Estimated by a model fitted to DFT

| crystal | theory | W_sep [J/m2] |
|---|---|---|
| Be(0001) (P6_3/mmc) deposited on AlTi4N3(0001) (P6_3/mmc) | ML-estimated r2SCAN+rVV10 | 4.6 |
| Al4CO4(110) (Cmc2_1) deposited on CaSb2O6(11-20) (P-31m) | ML-estimated r2SCAN+rVV10 | 2.5 |